Estimated by a model fitted to DFT

We ran ML-estimated r2SCAN+rVV10 on Pnnm FeAs2(010) on C2/m Ca3V2O8(201) and found that its work of separation W_sep is 0.5 J/m^2. When hexagonal Zr5Si3 (10-10) on a cubic CsPbCl3 (110) substrate is calculated with ML-estimated r2SCAN+rVV10 (remark: this method failed a lab check: work of separation), the work of separation W_sep is 1.94 J/m^2. When Fm-3m Pd(100) on Cmcm LaRh(111) is calculated with ML-estimated r2SCAN+rVV10, the work of separation W_sep is 3.5 J/m^2. When Im-3m V(100) on C2/c Ba2ZnO3(001) is calculated with ML-estimated r2SCAN+rVV10 (remark: this method failed a lab check: work of separation), the work of separation W_sep is 1.55 J/m^2.